Estimated by a model fitted to DFT

| Compound | Space group | Case | Functional | Remark | Result |
|---|---|---|---|---|---|
| monoclinic HfO₂ | - | defect pair of Be at an interstitial site and a Ti-for-Hf substitution | estimated hybrid DFT (HSE06) | shallow levels aren't counted | acceptor ionization energy (0/−1) 4.82 eV |
| rutile TiO₂ | P4₂/mnm | defect pair of a Ca-for-Ti substitution and a C-for-Ti substitution | estimated hybrid DFT (HSE06) | shallow levels aren't counted | transition level ε(+1/0) measured from the VBM 0.44 eV |
| cubic diamond (C) | - | defect pair of Fe at an interstitial site and Be on a lattice site | ML-hybrid DFT (HSE06) | shallow levels aren't counted | acceptor ionization energy (0/−1) 2.88 eV |
| β-Ga₂O₃ | C2/m | defect pair of Na at an interstitial site and a N-for-O substitution | ML-predicted hybrid DFT (HSE06) | shallow levels aren't counted | transition level ε(+2/+1) measured from the VBM 1.37 eV |